Estimates, from a fitted model

For each compound: ML-estimated compression modulus [GPa]; ML-estimated heat of formation [eV/atom]
AlB0.2C0.8Mo 190 -0.33
Zr3VFe8 160 -0.21
FeTcZr 185 -0.27
Fd-3m ZnCr0.44Fe1.56O4 180 -1.88
Ir0.87Re0.13 (P63/mmc, #194) 356 -0.09
SbS2 29.3 -0.25
Ca3Yb2Cl12 24.1 -2.63
ZrMoMn 169 -0.16
VCo 199 -0.18
Ti8N7 275 -1.76
Ba0.17La0.83FeO2.833 159 -2.82
AlC4GeTi6 166 -0.89
NdFeAsO0.71F0.29 95 -1.95
Yb4ZnHo2O10 151 -3.57
Mg0.9Mn0.1Cr2O4 194 -2.62
YPrGe 61 -0.82
V2AgO5 (Cmcm, #63) 85 -2.01
Fe12Nb6ScLuO30 159 -2.33
SrH2O2 31.8 -2.01
Sr2CuGe2O7 87 -2.33
Pt3YC 187 -0.67
BaCe0.79La0.21O2.925 102 -3.49
InLuO3 172 -2.91
Mn2GeO5 130 -2.00